Output of a DFT surrogate for real and hypothetical materials (not calculations)

NiBi2 on 4H-SiC(000-1) by ML-r2SCAN meta-GGA => specific interfacial energy 1.06 J/m2
Cr3Ga/c-BN(001) by ML-r2SCAN meta-GGA => specific interfacial energy 4.42 J/m2
ZrMo2/GaN(10-10) by ML-r2SCAN meta-GGA => specific interfacial energy 0.47 J/m2
ReSi/GaP(001) by ML-r2SCAN meta-GGA => specific interfacial energy 1.51 J/m2
OsO2 on InAs(110) by ML-r2SCAN meta-GGA => specific interfacial energy -1.10 J/m2
Lu/diamond(001) by ML-r2SCAN meta-GGA => specific interfacial energy 1.78 J/m2
V2Ga5/H-terminated diamond(111) by ML-r2SCAN meta-GGA => specific interfacial energy 0.35 J/m2
Zr2Rh on ZnS(110) by ML-r2SCAN meta-GGA => specific interfacial energy -0.47 J/m2
MgAg/3C-SiC(001) by ML-r2SCAN meta-GGA => specific interfacial energy 1.93 J/m2
Pd2Ge/6H-SiC(000-1) by ML-r2SCAN meta-GGA => specific interfacial energy 1.54 J/m2
La2Ni3 on InAs(110) by ML-r2SCAN meta-GGA => specific interfacial energy -1.79 J/m2
NbRh3/4H-SiC(0001) by ML-r2SCAN meta-GGA => specific interfacial energy 0.73 J/m2
Ag3Sb/CdSe(000-1) by ML-r2SCAN meta-GGA => specific interfacial energy 0.36 J/m2
La3Sn7/4H-SiC(0001) by ML-r2SCAN meta-GGA => specific interfacial energy 1.52 J/m2
TiC/ZnS(110) by ML-r2SCAN meta-GGA => specific interfacial energy 0.14 J/m2
HfRh/CdTe(110) by ML-r2SCAN meta-GGA => specific interfacial energy 0.42 J/m2